# Learned estimates of DFT results for materials that may not exist (not simulated directly)

ML-r2SCAN with HSE06's shift predicts that amorphous Sb41Ta32Se27 (remark: a learned potential made the glass; this method failed a lab check) has an estimated Tauc gap of 1.4 eV.

ML-r2SCAN with HSE06's shift gives a-Si–P–B–O (15.4 at.% Si, 10.2 at.% P, 7.2 at.% B and 67.2 at.% O) (remark: a learned potential made the glass; this method failed a lab check) an estimated Tauc gap of 7.8 eV.

ML-r2SCAN with HSE06's shift predicts that amorphous Si63Hf21Fe16 oxynitride with 59% N (remark: a learned potential made the glass; this method failed a lab check) has an estimated Tauc gap of 3.7 eV.

ML-r2SCAN with HSE06's shift gives a-Te–Ti–O (28 at.% Te, 5.3 at.% Ti and 66.7 at.% O) (remark: a learned potential made the glass; this method failed a lab check) an estimated Tauc gap of 3.5 eV.

ML-r2SCAN with HSE06's shift predicts that amorphous As21Si12Y12Se55 (remark: a learned potential made the glass; this method failed a lab check) has an estimated Tauc gap of 1.9 eV.

ML-r2SCAN with HSE06's shift predicts that amorphous Ta53Hf37Mg10 oxide (remark: a learned potential made the glass; this method failed a lab check) has an estimated Tauc gap of 4.8 eV.

ML-r2SCAN with HSE06's shift predicts that amorphous Sn6S56Te38 (remark: a learned potential made the glass; this method failed a lab check) has an estimated Tauc gap of 0.8 eV.

ML-r2SCAN with HSE06's shift predicts that a-Zr–Ca–O–N (24.9 at.% Zr, 19.6 at.% Ca, 27.8 at.% O and 27.8 at.% N) (remark: a learned potential made the glass; this method failed a lab check) has an estimated Tauc gap of 3.1 eV.

ML-r2SCAN with HSE06's shift predicts that a-Ti–Hf–O–N (22.4 at.% Ti, 11.5 at.% Hf, 62.8 at.% O and 3.3 at.% N) (remark: a learned potential made the glass; this method failed a lab check) has an estimated Tauc gap of 3.8 eV.

ML-r2SCAN with HSE06's shift predicts that amorphous As40Ge25Te29Se6 (remark: a learned potential made the glass; this method failed a lab check) has an estimated Tauc gap of 0.7 eV.

ML-r2SCAN with HSE06's shift gives a-YSnGeP (atomic ratio Y:Sn:Ge:P = 32:6:26:36) (remark: a learned potential made the glass; this method failed a lab check) an estimated Tauc gap of 1.7 eV.

ML-r2SCAN with HSE06's shift predicts that amorphous Ti45Zr28Hf27 oxide (remark: a learned potential made the glass; this method failed a lab check) has an estimated Tauc gap of 4.2 eV.

ML-r2SCAN with HSE06's shift predicts that amorphous Eu76B24 oxynitride with 30% N (remark: a learned potential made the glass; this method failed a lab check) has an estimated Tauc gap of 3.3 eV.

ML-r2SCAN with HSE06's shift predicts that a-TaZrSe (atomic ratio Ta:Zr:Se = 61:22:17) (remark: a learned potential made the glass; this method failed a lab check) has an estimated Tauc gap of 2.8 eV.

ML-r2SCAN with HSE06's shift predicts that a-La–W–O (26.6 at.% La, 8.4 at.% W and 65 at.% O) (remark: a learned potential made the glass; this method failed a lab check) has an estimated Tauc gap of 4.4 eV.

ML-r2SCAN with HSE06's shift predicts that amorphous As18Te25Se20S37 (at.%) (remark: a learned potential made the glass; this method failed a lab check) has an estimated Tauc gap of 1.1 eV.

ML-r2SCAN with HSE06's shift gives a-AsTeSe (atomic ratio As:Te:Se = 8:35:57) (remark: a learned potential made the glass; this method failed a lab check) an estimated Tauc gap of 0.9 eV.

ML-r2SCAN with HSE06's shift gives a-Si–Hf–Al–O–N (20.3 at.% Si, 14.2 at.% Hf, 3.8 at.% Al, 35.1 at.% O and 26.5 at.% N) (remark: a learned potential made the glass; this method failed a lab check) an estimated Tauc gap of 4.1 eV.

ML-r2SCAN with HSE06's shift predicts that amorphous Hf49Ta37F14 oxide (remark: a learned potential made the glass; this method failed a lab check) has an estimated Tauc gap of 4.9 eV.

ML-r2SCAN with HSE06's shift gives a-Hf–Si–La–O (16.4 at.% Hf, 13 at.% Si, 4.8 at.% La and 65.9 at.% O) (remark: a learned potential made the glass; this method failed a lab check) an estimated Tauc gap of 6.0 eV.

ML-r2SCAN with HSE06's shift gives a-Al–Si–O–N (23.9 at.% Al, 18 at.% Si, 30.8 at.% O and 27.3 at.% N) (remark: a learned potential made the glass; this method failed a lab check) an estimated Tauc gap of 4.9 eV.

ML-r2SCAN with HSE06's shift predicts that a-Zn–La–Y–O–N (49 at.% Zn, 2.1 at.% La, 1.6 at.% Y, 32.6 at.% O and 14.7 at.% N) (remark: a learned potential made the glass; this method failed a lab check) has an estimated Tauc gap of 2.1 eV.

ML-r2SCAN with HSE06's shift predicts that a-In–Bi–O (26.8 at.% In, 13.2 at.% Bi and 60 at.% O) (remark: a learned potential made the glass; this method failed a lab check) has an estimated Tauc gap of 2.9 eV.

ML-r2SCAN with HSE06's shift gives a-GeSbSe (atomic ratio Ge:Sb:Se = 3:19:78) (remark: a learned potential made the glass; this method failed a lab check) an estimated Tauc gap of 1.3 eV.

ML-r2SCAN with HSE06's shift predicts that a-SnTe (atomic ratio Sn:Te = 29:71) (remark: a learned potential made the glass; this method failed a lab check) has an estimated Tauc gap of 0.3 eV.

ML-r2SCAN with HSE06's shift gives amorphous In65Si25Zr10 oxide (remark: a learned potential made the glass; this method failed a lab check) an estimated Tauc gap of 3.2 eV.

ML-r2SCAN with HSE06's shift gives a-PSe (atomic ratio P:Se = 44:56) (remark: a learned potential made the glass; this method failed a lab check) an estimated Tauc gap of 1.7 eV.

ML-r2SCAN with HSE06's shift gives amorphous Si54Ca25Na11Mg10 oxide (remark: a learned potential made the glass; this method failed a lab check) an estimated Tauc gap of 6.2 eV.

ML-r2SCAN with HSE06's shift predicts that a-Si–Al–O (20.5 at.% Si, 15.4 at.% Al and 64.1 at.% O) (remark: a learned potential made the glass; this method failed a lab check) has an estimated Tauc gap of 6.4 eV.

ML-r2SCAN with HSE06's shift predicts that amorphous Sb17Ga4Se79 (remark: a learned potential made the glass; this method failed a lab check) has an estimated Tauc gap of 1.2 eV.

ML-r2SCAN with HSE06's shift gives a-Zr–Al–O–N (32.4 at.% Zr, 4.8 at.% Al, 43.9 at.% O and 18.8 at.% N) (remark: a learned potential made the glass; this method failed a lab check) an estimated Tauc gap of 3.4 eV.

ML-r2SCAN with HSE06's shift gives a-Hf–Nb–O–N (34.5 at.% Hf, 3.4 at.% Nb, 31 at.% O and 31 at.% N) (remark: a learned potential made the glass; this method failed a lab check) an estimated Tauc gap of 3.0 eV.